# Estimates from a network trained on simulations for real and hypothetical materials (not calculations)

- interface of Ga<sub>0.5625</sub>In<sub>0.4375</sub>As with AlSb, coherently strained to (001)-oriented InP: ML-HSE06+SOC (remark: this method failed a lab check) hole barrier from the first layer into the second -0.41 eV
- interface of GaP<sub>0.375</sub>As<sub>0.625</sub> with ZnS<sub>0.5</sub>Se<sub>0.25</sub>Te<sub>0.25</sub>, coherently strained to (110)-oriented Ge: ML-HSE06+SOC (remark: this method failed a lab check) hole barrier from the first layer into the second 0.59 eV
- interface of Ga<sub>0.3125</sub>Al<sub>0.6875</sub>As with Zn<sub>0.5625</sub>Mg<sub>0.4375</sub>S<sub>0.25</sub>Se<sub>0.75</sub>, coherently strained to (001)-oriented GaAs: ML-HSE06+SOC (remark: this method failed a lab check) hole barrier from the first layer into the second 1.15 eV
- interface of In<sub>0.1875</sub>Al<sub>0.125</sub>Ga<sub>0.6875</sub>N with Ga<sub>0.875</sub>In<sub>0.125</sub>N, coherently strained to (10−10)-oriented GaN: ML-HSE06+SOC (remark: this method failed a lab check) hole barrier from the first layer into the second -0.04 eV
- interface of In<sub>0.25</sub>Al<sub>0.125</sub>Ga<sub>0.625</sub>As with Al<sub>0.25</sub>Ga<sub>0.75</sub>As<sub>0.625</sub>P<sub>0.375</sub>, coherently strained to (001)-oriented AlAs<sub>0.5</sub>P<sub>0.5</sub>: ML-HSE06+SOC (remark: this method failed a lab check) hole barrier from the first layer into the second 0.41 eV
- In0.8125Al0.1875As/In0.8125Ga0.1875As on GaSb(001): ML-HSE06+SOC (remark: this method failed a lab check) hole barrier from the first layer into the second -0.10 eV
- interface of In<sub>0.1875</sub>Ga<sub>0.8125</sub>As<sub>0.625</sub>Sb<sub>0.375</sub> with In<sub>0.1875</sub>Al<sub>0.8125</sub>As<sub>0.8125</sub>Sb<sub>0.1875</sub>, coherently strained to (001)-oriented In<sub>0.1875</sub>Al<sub>0.8125</sub>P: ML-HSE06+SOC (remark: this method failed a lab check) hole barrier from the first layer into the second 0.68 eV
- Si0.125Ge0.875/Si0.3125Ge0.6875 on In0.25Ga0.75As(110): ML-HSE06+SOC (remark: this method failed a lab check) hole barrier from the first layer into the second 0.13 eV
- In0.3125Ga0.6875Sb/Al0.6875Ga0.3125Sb on InP(001): ML-HSE06+SOC (remark: this method failed a lab check) hole barrier from the first layer into the second 0.42 eV
- interface of Cd<sub>0.9375</sub>Zn<sub>0.0625</sub>Te with Zn<sub>0.5625</sub>Hg<sub>0.4375</sub>Te, coherently strained to (001)-oriented CdTe: ML-HSE06+SOC (remark: this method failed a lab check) hole barrier from the first layer into the second -0.33 eV
- interface of Ga<sub>0.5</sub>In<sub>0.5</sub>P with Cd<sub>0.625</sub>Zn<sub>0.375</sub>S, coherently strained to (110)-oriented InP: ML-HSE06+SOC (remark: this method failed a lab check) hole barrier from the first layer into the second 0.96 eV
- interface of GaSb<sub>0.75</sub>As<sub>0.25</sub> with Ga<sub>0.375</sub>Al<sub>0.625</sub>P, coherently strained to (001)-oriented GaAs: ML-HSE06+SOC (remark: this method failed a lab check) hole barrier from the first layer into the second 1.58 eV
- In0.25Al0.75As0.75Sb0.25/In0.0625Al0.9375As on AlAs0.875Sb0.125(001): ML-HSE06+SOC (remark: this method failed a lab check) hole barrier from the first layer into the second 0.58 eV
- interface of Ga<sub>0.3125</sub>Al<sub>0.6875</sub>As with Ga<sub>0.375</sub>In<sub>0.625</sub>P, coherently strained to (001)-oriented InP: ML-HSE06+SOC (remark: this method failed a lab check) hole barrier from the first layer into the second 0.10 eV
- interface of GaSb with Ga<sub>0.3125</sub>Al<sub>0.6875</sub>Sb<sub>0.875</sub>P<sub>0.125</sub>, coherently strained to (110)-oriented InP: ML-HSE06+SOC (remark: this method failed a lab check) hole barrier from the first layer into the second 0.48 eV
- interface of GaSb<sub>0.5</sub>P<sub>0.5</sub> with Al<sub>0.8125</sub>Ga<sub>0.1875</sub>As<sub>0.125</sub>P<sub>0.875</sub>, coherently strained to (001)-oriented GaAs<sub>0.25</sub>P<sub>0.75</sub>: ML-HSE06+SOC (remark: this method failed a lab check) hole barrier from the first layer into the second 1.50 eV